At the ML-DFT-r2SCAN level, tetragonal Pr1 Zn12 (I4/mmm) shows a λ at the reflectance dip of 707 nm.
According to ML-DFT-r2SCAN, tetragonal Ba1 Cu6 Sr2 Ti9 Zn18 (P4/mmm) has a λ at the reflectance dip of 467 nm.
At the ML-DFT-r2SCAN level, HfTa3B4 (P63/m) shows a λ at the reflectance dip of 440 nm.
At the ML-DFT-r2SCAN level, orthorhombic B2 Ta3 W4 (Cmmm) shows a λ at the reflectance dip of 465 nm.
According to ML-DFT-r2SCAN, orthorhombic Ga1 Ir4 Mn3 (Pmmm) has a λ at the reflectance dip of 545 nm.
At the ML-DFT-r2SCAN level, orthorhombic Mn3 N3 Ti1 (Pmmm) shows a λ at the reflectance dip of 474 nm.
According to ML-DFT-r2SCAN, hexagonal Cu1 Ga3 Nb2 Ru2 Zr1 (P6̄2m) has a λ at the reflectance dip of 491 nm.
At the ML-DFT-r2SCAN level, Cu4S (I4/m) shows a λ at the reflectance dip of 493 nm.
At the ML-DFT-r2SCAN level, cubic Ca1 Ga1 La1 Pd1 (F4̄3m) shows a λ at the reflectance dip of 714 nm.
At the ML-DFT-r2SCAN level, monoclinic Cu3 Se6 Te4 Ti8 (C2/m) shows a λ at the reflectance dip of 486 nm.
According to ML-DFT-r2SCAN, tetragonal Ag6 Rh2 Y1 (P4/mmm) has a λ at the reflectance dip of 473 nm.
According to ML-r²SCAN+rVV10, BaAu2Al (I-4m2) has a λ at the reflectance dip of 434 nm.